Machine-learning estimates, not calculations

| Compound | Space group | System | Theory | Remark | Result |
|---|---|---|---|---|---|
| 4H-SiC | - | As incorporated on the C sublattice next to Mg incorporated on the Si sublattice | estimated HSE06 | - | binding energy for As_C• + Mg_Si′′ → (As_C–Mg_Si)′ (positive if bound) 1.17 eV |
| o-HfO₂ | Pca2₁ | N incorporated on the O sublattice next to a Hf-site vacancy | ML-estimated HSE06 | shallow levels aren't counted | E(0/−1) - E_VBM 2.5 eV |
| indium gallium zinc oxide InGaZnO₄ | P2/m | P incorporated on the Zn sublattice next to Zr incorporated on the In sublattice, ordered alloy structure | ML-predicted HSE06 | - | binding energy for Fermi level in the middle of the gap (positive if bound) -0.6 eV |
| wurtzite ZnO | P6₃mc | Sn incorporated on the Zn sublattice next to Ti incorporated on the Zn sublattice | estimated HSE06 | shallow levels aren't counted | E(+2/+1) - E_VBM 2.42 eV |
| diamond cubic Si | Fd-3m | As on Si's site next to interstitial Na | ML-HSE06 | - | binding energy for neutral pair from neutral constituents (positive if bound) 0.09 eV |
| diamond (C) | - | substitutional Si impurity next to a Cr interstitial | estimated HSE06 | shallow levels aren't counted | E(+1/0) - E_VBM 3.65 eV |
| corundum (Al₂O₃) | - | La incorporated on the Al sublattice next to Li incorporated on the Al sublattice | estimated HSE06 | shallow levels aren't counted | E(−1/−2) - E_VBM 2.11 eV |
| bixbyite In₂O₃ | - | diffusion of the I_O-V_O complex, q=+1 | ML-r2SCAN | - | migration barrier 2.93 eV |
| wurtzite GaN | P6₃mc | F incorporated on the N sublattice next to a vanadium interstitial | estimated HSE06 | - | binding energy for Fermi level in the middle of the gap (positive if bound) -1.25 eV |
| α-quartz SiO2 | P3221 | Fe on Si's site next to a vacancy of Si | surrogate HSE06 | - | binding energy for Fe_Si• + V_Si× + h⁺ → (Fe_Si–V_Si)•• (positive if bound) 2.15 eV |
| h-BN | P63/mmc | Ge on B's site next to Si on B's site | ML-HSE06 | - | binding energy for Ge_B′ + Si_B′ → (Ge_B–Si_B)′′ (positive if bound) 0.18 eV |
| 2H-WS₂ | P6₃/mmc | C incorporated on the S sublattice next to Se incorporated on the S sublattice | ML-HSE06 | - | binding energy for C_S′′ + Se_S× → (C_S–Se_S)′′ (positive if bound) 0.05 eV |